O16 Sb4 Ta1 W3 (Cc)
functional: ML-GW (G0W0@r²SCAN)
estimated band gap: 1.21 eV

Al0.0625Ga0.9375As/Al0.625Ga0.375As on GaAs(001)
functional: ML-HSE06+SOC
remark: this method failed a lab check
hole barrier from the first layer into the second: 0.33 eV

Sn4As3/6H-SiC(0001) metal-semiconductor junction
functional: ML-r²SCAN with HSE06 band edges
remark: this method failed a lab check
electron barrier: 0.88 eV

Ir5 W1 (2 0 1) (Cmmm)
functional: ML-r²SCAN
work function: 5.21 eV

Lu3 N4 Zr1 (Cmmm)
functional: ML-r²SCAN
formation energy: -2.06 eV/atom

amorphous GaGeS (atomic ratio Ga:Ge:S = 24:22:54)
functional: an ML model of a learned potential
density: 3.45 g/cm³

Al2O3(01-12) [R-3c] with a Zr2InN(0001) [P6_3/mmc] overlayer
functional: ML-r²SCAN+rVV10 with HSE06 band edges
remark: this method failed a lab check
electron barrier: 3.24 eV

InAsSe (Cmcm)
functional: ML-HSE
estimated band gap: 0.00 eV

C(100) [Fd-3m]/Cu2CdGeSe4(001) [I-42m] heterojunction
functional: ML-r²SCAN+rVV10 with HSE06 band edges
valence offset (film less substrate): -1.02 eV

amorphous SiC:H (28 at.% Si, 27 at.% C and 45 at.% H, density 2.250 g/cm³)
functional: ML-r²SCAN
remark: a learned potential made the glass
static dielectric constant: 7.21

C1 Sc5 Se2 (2 0 1) (Pbam)
functional: ML-RPBE
adsorption energy of H by RPBE: -1.07 eV

As7 Cs3 O21 Sr2 (P-1)
functional: ML-HSE
estimated band gap: 5.21 eV

Pb(111)–SrO-terminated cubic perovskite-structured SrTiO3(001) interface
functional: ML-r²SCAN+rVV10
remark: this method failed a lab check
work of separation: 0.48 J/m²

Au2Ga/β-Ga2O3(100) metal-semiconductor junction
functional: ML-r²SCAN with HSE06 band edges
remark: this method failed a lab check
electron barrier: 0.51 eV

amorphous Mg89La11 oxynitride with 50% N
functional: ML-r²SCAN+rVV10
remark: a learned potential made the glass
formation energy: -1.73 eV/atom

ZrNCl monolayer/Os(0001) interface
functional: ML-r²SCAN+rVV10 with HSE06 band edges
remark: this method failed a lab check
electron barrier: 0.36 eV